Estimates for ideal, clean interfaces

tetragonal Cu2ZnGeTe4(001) with a hexagonal Co(0001) overlayer / ML-predicted r²SCAN+rVV10 (remark: this method failed a lab check: work of separation) / work of separation W_sep 2 J m⁻²
orthorhombic Y4C5(110) with a tetragonal YSi2(103) overlayer / ML-predicted r²SCAN+rVV10 / work of separation W_sep 1.7 J m⁻²
cubic Cs(110) with a cubic Nb3Sn(100) overlayer / ML-predicted r²SCAN+rVV10 / work of separation W_sep 1 J m⁻²
orthorhombic Cu3Sn(100) with a rhombohedral Ti5Al2C3(0001) overlayer / ML-predicted r²SCAN+rVV10 / work of separation W_sep 3.5 J m⁻²
tetragonal TiSb2(112) with a monoclinic MoO2(10-1) overlayer / ML-predicted r²SCAN+rVV10 / work of separation W_sep 1.6 J m⁻²
Fm-3m Au(111) on P4/mmm TaRu(110) / ML-predicted r²SCAN+rVV10 / work of separation W_sep 3.5 J m⁻²
rhombohedral KHoS2(10-14) with an orthorhombic Sr2Ta2O7(010) overlayer / ML-predicted r²SCAN+rVV10 / work of separation W_sep 0.8 J m⁻²
tetragonal Nb3B2(100) with a tetragonal NbIr(100) overlayer / ML-predicted r²SCAN+rVV10 / work of separation W_sep 5.7 J m⁻²
Im-3m Fe(100) on Fm-3m ScS(100) / ML-predicted r²SCAN+rVV10 / work of separation W_sep 2 J m⁻²
P63mc InN(0001)A on R-3m Ca2PI(0001) / ML-predicted r²SCAN+rVV10 / work of separation W_sep 0.6 J m⁻²
rhombohedral CaCN2(01-12) with an orthorhombic Ru2Si(010) overlayer / ML-predicted r²SCAN+rVV10 (remark: this method failed a lab check: work of separation) / work of separation W_sep 1 J m⁻²
orthorhombic InS(100) with a cubic SrF2(110) overlayer / ML-predicted r²SCAN+rVV10 / work of separation W_sep 0.5 J m⁻²